{"formula": "hafnium nitride (100) contact to arsenene monolayer", "xc": "ML-r2SCAN+rVV10 with HSE06 band edges", "remark": "this method failed a lab check", "electron barrier [eV]": 0.44}
{"formula": "amorphous Ge20Sb39Te41", "xc": "ML-r2SCAN+rVV10", "remark": "a learned potential made the glass", "density [g/cm³]": 5.82}
{"formula": "amorphous Co81Zr8Ni11", "xc": "ML-DFT-r2SCAN", "remark": "a learned potential made the glass", "formation energy [eV/atom]": 0.03}
{"formula": "GaAs1−xSbx (x = 0.75)/InxGa1−xP (x = 0.6875) heterostructure on a (001) GaAs0.1875P0.8125 substrate", "xc": "ML-HSE06 with spin–orbit coupling", "remark": "this method failed a lab check", "hole barrier from the first layer into the second [eV]": 1.35}
{"formula": "palladium(001)/tin dioxide (110)", "xc": "ML-r2SCAN+rVV10 with HSE06 band edges", "electron barrier [eV]": 0.16}
{"formula": "As2N2O15PV", "sg": "Cm, No. 8", "xc": "ML-DFT-HSE06", "electronic permittivity": 2.99}
{"formula": "rhodium(111)/tin dioxide (110)", "xc": "ML-r2SCAN+rVV10", "remark": "this method failed a lab check", "work of separation [J/m²]": 1.83}
{"formula": "Ca2LiNiPt2", "sg": "P42/mnm, No. 136", "xc": "ML-DFT-r2SCAN", "estimated band gap [eV]": 0.00}
{"formula": "interface between crystalline Nb3Hf and a-SiO2", "xc": "ML-DFT-r2SCAN", "remark": "a learned potential made the glass; this method failed a lab check", "effective work function [eV]": 3.84}
{"formula": "Ti", "sg": "P63/mmc", "case": "dilute Hf solute", "xc": "ML-DFT-r2SCAN", "heat of solution from its element [eV]": 0.19}
{"formula": "boron arsenate (BAsO4)", "sg": "P3121, No. 152", "xc": "ML-DFT-r2SCAN", "static dielectric constant": 6.33}
{"formula": "rhombohedral yttrium iodide (0001)/cubic silicon(100) interface, fit 3", "xc": "ML-r2SCAN+rVV10 with HSE06 band edges", "valence offset (film less substrate) [eV]": -1.83}